Learned estimates of DFT results for materials that may not exist (not calculations).

According to ML-r2SCAN+SOC, AcSr₂O₄Br [P4/mmm] has a conduction-band spin splitting of 0.0 meV.